Approximate values: calculated results with some random noise added.

In the case of the Li–Be complex (Li(Ga)–Beᵢ) in alpha-gallium mononitride (remark: Li_Ga–Be_i(0) can rearrange into a lower defect; Li_Ga–Be_i(0) is lower with its parts further apart; Li_Ga–Be_i can rearrange into a lower defect), the binding energy (positive if they attract) (between neutral defects) from approximate hybrid DFT (HSE06) is 8.70 eV.
Approximate r2SCAN with HSE06 band edges predicts the electron barrier for Pd₂As on ZnO(000-1) (remark: this method failed its lab check) to be about 1.1 eV.
Result for SiH/HfNCl bilayer, approximate r2SCAN+rVV10 with HSE06 band edges level, electron barrier from the lower sheet into the upper: about 2.24 eV.
The transition level above valence band (+2/+1) obtained with approximate PBE0 for a vacancy on the O sublattice in bixbyite diindium trioxide is about 3.30 eV.
According to approximate DFT (r2SCAN), the transition level above valence band (-1/-3) for C on O's site next to Sc on Hf's site in HfZrO4 (Pc, an ordered alloy) equals about 2.65 eV.
The approximate hybrid DFT (HSE06) result for the metastable transition level below conduction band (-4/-5) of a vacancy of Hf next to a vacancy of O in HfO2 (Pca21) (remark: v_Hf–v_O(-4) may not be converged) is 0.2 eV.
Checked the approximate r2SCAN (VASP, unrelaxed) segregation energy from the bulk for As substituting for Ge in plane 2 (site 2, 4 Ge neighbors) at the a-Ti₀.₅₀Ge₀.₅₀/Ge interface, sample 1 and got about -0.62 eV.
Result for Sb on Sn's site next to interstitial H in rutile SnO2 (P42/mnm), approximate hybrid DFT (HSE06) level, binding energy (positive if they attract) (between neutral defects): -0.68 eV.
Here the hole barrier from the lower sheet into the upper for WS₂/HgI₂ bilayer (remark: this method failed a lab check: barrier for holes) is given by approximate r2SCAN+rVV10 with HSE06 band edges as -0.42 eV.
Within the approximate r2SCAN with HSE06 band edges approximation, the hole barrier for SrGe on ZnO(10-10) (remark: this method failed its lab check) takes the value 3.3 eV.
With exchange and correlation described by approximate DFT (r2SCAN), the vacancy formation energy for diffusion of the Si(Ta)-V(Ta) complex in bcc elemental tantalum (Im-3m, no. 229) is about 3.49 eV.
The short answer is that the approximate hybrid DFT (HSE06) binding energy (positive if they attract) (between neutral defects) for P on Si's site next to interstitial F in zinc-blende SiGe (F-43m, an ordered alloy) (remark: P_Si(+1) can rearrange into a lower defect; F_i can rearrange into a lower defect) is 0.9 eV.
In the case of P63mc GaN(11-20) on P42/nmc HfO2(100), the valence offset (film less substrate) from approximate r2SCAN+rVV10 with HSE06 band edges is 2.1 eV.
Applied to the Si–vacancy complex (Si(Ga)–V(Ga)) in CuAu-type GaInAs₂ (ordered arrangement of the alloy atoms) (remark: Si_Ga–v_Ga(-2) can rearrange into a lower defect; Si_Ga–v_Ga can rearrange into a lower defect), approximate DFT (r2SCAN) gives the lowest energy found relative to the nearest pair (charge -2, 5.92 Å apart) as about 0.52 eV.
What does approximate hybrid DFT (HSE06) give for the binding energy (positive if they attract) (Fermi level at mid-gap) of Si on C's site next to interstitial F in 4H-SiC (P63mc)? about 0.7 eV.
